Estimated by a model fitted to DFT

surrogate r2SCAN+rVV10 gives Fm-3m LaSe(100) on F-43m ScPtSb(100) (remark: this method failed a lab check: work of separation) a W_sep of 1.76 J/m².
surrogate r2SCAN+rVV10 gives Pt2Si(101) on top of Ti3AlN(110) a W_sep of 4.47 J/m².
surrogate r2SCAN+rVV10 gives Nb3Si2(110) on top of SrHg(110) a W_sep of 2.33 J/m².
surrogate r2SCAN+rVV10 gives Bi4Si3O12(110) on top of ZnTiO3(10-14) a W_sep of 0.93 J/m².
surrogate r2SCAN+rVV10 predicts that Hf2Si(211) on top of cubic GaN(110) (remark: this method failed a lab check: work of separation) has a W_sep of 2.82 J/m².
surrogate r2SCAN+rVV10 predicts that cubic TaN(100) on top of A15 W(100) has a W_sep of 4.66 J/m².
surrogate r2SCAN+rVV10 predicts that a CuPd(110) coating on Mo2C(110) (ζ-Fe2N structure) (remark: this method has passed no lab check, and failed one on pairs that react) has a W_sep of 3.76 J/m².
surrogate r2SCAN+rVV10 predicts that Nb3Au(110) on top of Na(100) has a W_sep of 1.4 J/m².
surrogate r2SCAN+rVV10 gives Ag(100) on top of Cs(111) a W_sep of 0.69 J/m².
surrogate r2SCAN+rVV10 gives a La(111) coating on Mo-terminated Mo3Si(001) (A15 structure) (remark: this method has passed no lab check, and failed one on pairs that react) a W_sep of 2.96 J/m².
surrogate r2SCAN+rVV10 predicts that NbTe2(20-1) on top of KBrO3(11-20) (remark: this method failed a lab check: work of separation) has a W_sep of 0.25 J/m².
surrogate r2SCAN+rVV10 predicts that LaGaO3(001) on top of SrN2O6(110) has a W_sep of 0.71 J/m².
surrogate r2SCAN+rVV10 predicts that RuTe2(100) on top of LaBr3(11-20) has a W_sep of 0.53 J/m².
surrogate r2SCAN+rVV10 gives Sn(101) on top of LaPd3(111) a W_sep of 2.15 J/m².
surrogate r2SCAN+rVV10 predicts that YGe(111) on top of ZnV2O6(10-1) (remark: this method failed a lab check: work of separation) has a W_sep of 1.8 J/m².
surrogate r2SCAN+rVV10 gives P63/mmc PdTe(0001) on F-43m GaAs(111)B (remark: this method failed a lab check: work of separation) a W_sep of 1.92 J/m².